Surrogate-model predictions

At the ML-predicted r2SCAN+rVV10 level, fcc Ni(111)/hexagonal ZrNi₃(0001) shows a work of separation of 4.29 J/m². At the ML-predicted r2SCAN+rVV10 level, orthorhombic Fe₃C(110)/cubic ZrRu(111) shows a work of separation of 4.54 J/m². According to ML-predicted r2SCAN+rVV10, R-3m KHoS2(10-14) on Fm-3m KCl(110) has a work of separation of 0.43 J/m². At the ML-predicted r2SCAN+rVV10 level, fcc Ni(111)/cubic Cs₂TeCl₆(100) (remark: this method failed a lab check: work of separation) shows a work of separation of 0.36 J/m². At the ML-predicted r2SCAN+rVV10 level, Fm-3m ThN(100) on Pm-3m NdZn(111) shows a work of separation of 1.93 J/m². At the ML-predicted r2SCAN+rVV10 level, Ag(001) on TiAl-ended Ti3AlN(001) (antiperovskite structure) (remark: this method has passed no lab check, and failed one on pairs that react) shows a work of separation of 2.32 J/m². According to ML-predicted r2SCAN+rVV10, Ta-terminated Ta₂B(001) with an In(101) overlayer (remark: this method has passed no lab check, and failed one on pairs that react) has a work of separation of 2.6 J/m². At the ML-predicted r2SCAN+rVV10 level, bcc Li(100)/tetragonal BaHI(001) (remark: this method failed a lab check: work of separation) shows a work of separation of 0.24 J/m². According to ML-predicted r2SCAN+rVV10, monoclinic TaSb₂(20-1)/WC-type MoP(0001) has a work of separation of 3.36 J/m². At the ML-predicted r2SCAN+rVV10 level, orthorhombic ScAlN₂(010) [wurtzite (10-10)]/rhombohedral YOF(0001) shows a work of separation of 1.04 J/m². According to ML-predicted r2SCAN+rVV10, rutile IrO₂(100)/A15 Nb₃Au(100) has a work of separation of 5.63 J/m². At the ML-predicted r2SCAN+rVV10 level, bcc Nb(110)/trigonal Li₂ZrF₆(10-10) (remark: this method failed a lab check: work of separation) shows a work of separation of 0.38 J/m². At the ML-predicted r2SCAN+rVV10 level, fcc Al(100)/cubic PmPo(100) shows a work of separation of 1.24 J/m². According to ML-predicted r2SCAN+rVV10, RuSi(110) with a Nb(110) overlayer (remark: this method has passed no lab check, and failed one on pairs that react) has a work of separation of 4.2 J/m². According to ML-predicted r2SCAN+rVV10, MAX-phase Zr₂InN(0001)/tetragonal Ba₂CaWO₆(101) (remark: this method failed a lab check: work of separation) has a work of separation of 0.78 J/m². At the ML-predicted r2SCAN+rVV10 level, Fm-3m PbS(111) on P-3m1 ZrS2(0001) shows a work of separation of 0.28 J/m². At the ML-predicted r2SCAN+rVV10 level, NaF(001) with a Co(0001) overlayer (remark: this method failed a lab check: a work of adhesion's change between two substrates) shows a work of separation of 0.38 J/m². According to ML-predicted r2SCAN+rVV10, orthorhombic LaGaO₃(100)/tetragonal AlInP₂(100) [zincblende (110)] has a work of separation of 2.04 J/m². According to ML-predicted r2SCAN+rVV10, Fm-3m ErSb(100) on I-43d Cu15Si4(100) has a work of separation of 1.8 J/m². At the ML-predicted r2SCAN+rVV10 level, tetragonal Ti₅Te₄(100)/tetragonal InGaAs₂(100) [zincblende (110)] (remark: this method failed a lab check: work of separation) shows a work of separation of 0.43 J/m². According to ML-predicted r2SCAN+rVV10, hexagonal Be(0001)/rhombohedral Ba₃Nb₂O₈(0001) (remark: this method failed a lab check: work of separation) has a work of separation of 0.44 J/m². According to ML-predicted r2SCAN+rVV10, fcc Au(111)/orthorhombic Rb₂Se₃(110) (remark: this method failed a lab check: work of separation) has a work of separation of 0.65 J/m². At the ML-predicted r2SCAN+rVV10 level, hexagonal PdTe(10-10)/cubic RuS₂(100) (remark: this method failed a lab check: work of separation) shows a work of separation of 1.04 J/m². At the ML-predicted r2SCAN+rVV10 level, fcc Ac(100)/tetragonal CoPt(001) shows a work of separation of 3.15 J/m². According to ML-predicted r2SCAN+rVV10, Cu(111) on MgO(110) (rock salt structure) (remark: this method failed a lab check: a work of adhesion's change between two substrates) has a work of separation of 1.59 J/m². At the ML-predicted r2SCAN+rVV10 level, Pm-3m MgPd(110) on Pmn21 WTe2(001) shows a work of separation of 0.94 J/m². At the ML-predicted r2SCAN+rVV10 level, monoclinic BiO₂(100)/tetragonal Cu₂WS₄(001) shows a work of separation of 0.26 J/m². At the ML-predicted r2SCAN+rVV10 level, LaAlO₃(10−14) with an Au(001) overlayer (remark: this method failed a lab check: a work of adhesion's change between two substrates) shows a work of separation of 0.9 J/m². According to ML-predicted r2SCAN+rVV10, tetragonal BaNb₄O₆(100)/cubic LaZn(100) has a work of separation of 2.34 J/m². At the ML-predicted r2SCAN+rVV10 level, P4/mmm TiAlN2(001) [rock salt (100)] on P4mm BaTiO3(100) (remark: this method failed a lab check: work of separation) shows a work of separation of 3.82 J/m². At the ML-predicted r2SCAN+rVV10 level, hcp Os(0001)/trigonal La₂O₃(0001) (remark: this method failed a lab check: work of separation) shows a work of separation of 1.22 J/m². At the ML-predicted r2SCAN+rVV10 level, Ti-terminated Ti₂AlC(0001) with a Rh(001) overlayer (remark: this method has passed no lab check, and failed one on pairs that react) shows a work of separation of 6.51 J/m².